Estimated by a model fitted to DFT

monoclinic HfO2, cadmium on the hafnium site paired with an extra, interstitial nickel atom | ML-predicted HSE06 | binding energy (positive if they attract) (between neutral defects): 4.97 eV
α-Al2O3, C on Al's site next to P on O's site | ML-estimated HSE06 | binding energy (positive if they attract) (between neutral defects): 5.03 eV
alpha-quartz SiO2 [P3221], substitutional P on the Si site adjacent to interstitial Na | surrogate HSE06 (remark: shallow levels aren't counted) | 0/-2 charge-state transition energy above the VBM: 7.5 eV
Hf0.5Zr0.5O2 in hafnia's polar orthorhombic form, with Hf and Zr in alternate (001) planes, Fe atom at an interstitial site next to a N_i interstitial | ML-HSE06 | fixed-charge binding energy (q = +2): 0.69 eV
4H-SiC, Cr atom at an interstitial site next to interstitial O | ML-predicted HSE06 (remark: shallow levels aren't counted) | transition level above valence band (+2/+1): 1.18 eV
wurtzite GaN, nearest-neighbour pair of Re substituting for Ga and Y on the Ga sublattice | surrogate HSE06 | energy gain upon Re_Ga(+3) + Y_Ga(0) → Re_Ga–Y_Ga(+3): 0.07 eV